Estimated by a model fitted to DFT

Task: estimate the estimated r2SCAN meta-GGA result for migration of the palladium interstitial in polar orthorhombic HfO2 (1+ charge state).
Answer: migration barrier 1.88 eV

Q: What does ML-predicted HSE06 hybrid DFT give for Br on Si's site next to Ga on Si's site in diamond cubic Si in Fd-3m (remark: shallow levels aren't counted)?
A: The transition level above valence band (+2/+1) is 0.63 eV.

Q: What does estimated HSE06 hybrid DFT give for a chlorine–gallium defect pair (Cl_O–Ga_O) in α-Al2O3 (remark: shallow levels aren't counted)?
A: The transition level above valence band (-1/-3) is 8.05 eV.

Task: estimate the estimated HSE06 hybrid DFT result for a magnesium–sulfur defect pair (Mg_Si–S_C) in 4H-SiC in P6_3mc, hexagonal.
Answer: binding energy (positive if they attract) (Fermi level at the conduction band's bottom) 1.74 eV